Surrogate-model predictions

Formula	Symmetry	System	Theory	Migration barrier [eV]
diamond-cubic Si	-	Ga_i migration, singly negative	ML-r²SCAN	0.91
fcc Ir	-	vacancy-mediated chromium diffusion on the iridium sublattice	ML-predicted r²SCAN	2.39
AlAs	F-43m	Zr migration by the interstitial mechanism, zinc-blende, charge +2	ML-predicted HSE	1.91
SnO	P4/nmm	Br migration by the interstitial mechanism, tetragonal, charge -1	ML-r²SCAN	0.27
orthorhombic YF3	-	Be_i migration, doubly positive	estimated r²SCAN	0.81
wurtzite GaN	-	vacancy-mediated rhenium diffusion on the gallium sublattice, net charge -4	ML-r²SCAN	2.49
wurtzite ZnO	-	vacancy-mediated niobium diffusion on the zinc sublattice, singly positive	estimated r²SCAN	1.73
rock-salt MgO	-	Re_i migration, singly positive	surrogate r²SCAN	1.23
fluorite-type CaF2	-	Sn_i migration, doubly positive	ML-estimated r²SCAN	1.78
GeO2	P3121	Bi migration by the interstitial mechanism, α-quartz, charge +5	surrogate r²SCAN	1.41
diamond-cubic Ge	-	vacancy-mediated antimony diffusion on the germanium sublattice, singly positive	surrogate r²SCAN	1
tetragonal ZrO2	-	Ge_i migration, net charge +4	ML-r²SCAN	2.26
TiO2	P42/mnm	Lu migration by the vacancy mechanism, rutile, on Ti's site, paired with a vacancy of Ti, charge -5	ML-r²SCAN	2.11
cuprite Cu2O	-	Pd_i migration, net charge 0	ML-predicted r²SCAN	0.61
zinc-blende ZnSe	-	Cr_i migration, singly positive	ML-estimated r²SCAN	0.49
InP	F-43m	Al migration by the vacancy mechanism, zinc-blende, on In's site, paired with a vacancy of In, charge -3	surrogate r²SCAN	2.24
bulk 2H-WS2	-	Be_i migration, doubly positive	ML-r²SCAN	0.62
β-Ga2O3	-	Nb_i migration, singly positive	surrogate r²SCAN	1.08
ordered ferroelectric HfZrO4	-	Sc_i migration, triply positive	ML-estimated r²SCAN	2.44
zinc-blende GaP	-	As_i migration, net charge 0	estimated r²SCAN	0.54
diamond-cubic C	-	As_i migration, net charge 0	surrogate r²SCAN	4.44
zinc-blende GaAs	-	vacancy-mediated phosphorus diffusion on the arsenic sublattice, doubly negative	ML-predicted HSE	2.52
zinc-blende CdTe	-	vacancy-mediated fluorine diffusion on the tellurium sublattice, triply positive	ML-estimated r²SCAN	1.2
bixbyite Y2O3	-	vacancy-mediated silicon diffusion on the oxygen sublattice, doubly negative	estimated r²SCAN	3.07
YOF	R-3m	Au migration by the interstitial mechanism, rhombohedral, charge -1	estimated HSE	1.54
4H-SiC	-	vacancy-mediated molybdenum diffusion on the silicon sublattice, triply positive	ML-estimated r²SCAN	5.11
bcc Nb	-	F_i migration	ML-predicted r²SCAN	0.77
ordered crystalline InGaZnO4	-	Pt_i migration, net charge +4	estimated r²SCAN	1.77
β-Si3N4	-	Sn_i migration, net charge +4	ML-r²SCAN	0.47
wurtzite AlN	-	Ag_i migration, doubly positive	surrogate r²SCAN	1.03
zinc-blende GaSb	-	vacancy-mediated copper diffusion on the gallium sublattice, singly positive	estimated r²SCAN	1.42
SiO2	P3221	Te migration by the vacancy mechanism, α-quartz, on O's site, paired with a vacancy of O, charge 0	ML-predicted HSE	5.07